Machine-learning estimates, not calculations

Pnma NiSi(011) on I41/amd ThSiO4(110)
functional: ML-r2SCAN+rVV10
remark: this method failed a lab check: work of separation
separation work: 1.4 J/m²

hexagonal Sr(10-10)/cubic ScAuSn(110)
functional: ML-r2SCAN+rVV10
remark: this method failed a lab check: work of separation
separation work: 2.09 J/m²

Fm-3m Ir(110) on Im-3m Nb(110)
functional: ML-r2SCAN+rVV10
separation work: 6.47 J/m²

film of Bi(0001) on AlF3(11−20)
functional: ML-r2SCAN+rVV10
remark: this method failed a lab check: a work of adhesion's change between two substrates
ideal work of separation (W_sep): 0.21 J/m²

1T-PdTe2(0001)/hexagonal Mg(10-10)
functional: ML-r2SCAN+rVV10
separation work: 1.31 J/m²

fcc Rh(111)/monoclinic TaSb2(20-1)
functional: ML-r2SCAN+rVV10
separation work: 3.03 J/m²

cubic LaB6(111)/orthorhombic SrCO3(001)
functional: ML-r2SCAN+rVV10
remark: this method failed a lab check: work of separation
separation work: 0.85 J/m²

orthorhombic TaNi3(010)/tetragonal BaS3(100)
functional: ML-r2SCAN+rVV10
remark: this method failed a lab check: work of separation
separation work: 3.24 J/m²

α-Ta(110)/CsCl-type NdHg(110)
functional: ML-r2SCAN+rVV10
separation work: 2.78 J/m²

cubic Pd3Sn(110)/tetragonal AlInAs2(112) [zincblende (110)]
functional: ML-r2SCAN+rVV10
remark: this method failed a lab check: work of separation
separation work: 2.29 J/m²

trigonal SiTe2(0001)/hexagonal Nb3Se4(10-10)
functional: ML-r2SCAN+rVV10
separation work: 1.27 J/m²

hexagonal Ru(0001)/tetragonal SrMoO4(101)
functional: ML-r2SCAN+rVV10
remark: this method failed a lab check: work of separation
separation work: 0.68 J/m²

cubic SrTl(100)/fcc Co(100)
functional: ML-r2SCAN+rVV10
separation work: 2.25 J/m²

tetragonal Pd4Se(100)/hexagonal Cr2AlC(0001)
functional: ML-r2SCAN+rVV10
separation work: 5.16 J/m²

tetragonal WSi2(001)/orthorhombic ZnSiN2(100)
functional: ML-r2SCAN+rVV10
remark: this method failed a lab check: work of separation
separation work: 2.71 J/m²

CrB-type NiB(111)/tetragonal Ta2Si(101)
functional: ML-r2SCAN+rVV10
separation work: 4.32 J/m²

Pm-3m TmTl(110) on P-3m1 PtSe2(0001)
functional: ML-r2SCAN+rVV10
separation work: 1.52 J/m²

hexagonal VB2(10-11)/hexagonal HfB2(10-11)
functional: ML-r2SCAN+rVV10
separation work: 3.27 J/m²

tetragonal TaTe4(100)/fcc Cu(110)
functional: ML-r2SCAN+rVV10
separation work: 1.34 J/m²

P63/mmc Ta2AlC(0001) on P63/mmc Ru(10-11)
functional: ML-r2SCAN+rVV10
separation work: 6.56 J/m²

monoclinic V2O5(001)/trigonal Tm2O2S(0001)
functional: ML-r2SCAN+rVV10
separation work: 0.52 J/m²

tetragonal NbP(001)/tetragonal TiAl3(101)
functional: ML-r2SCAN+rVV10
separation work: 3.76 J/m²

α-Pt2Si(112)/C15 NdMg2(111)
functional: ML-r2SCAN+rVV10
separation work: 3.34 J/m²

Os(0001) on Si-ended CoSi(111) (FeSi structure)
functional: ML-r2SCAN+rVV10
remark: this method has passed no lab check, and failed one on pairs that react
ideal work of separation (W_sep): 4.23 J/m²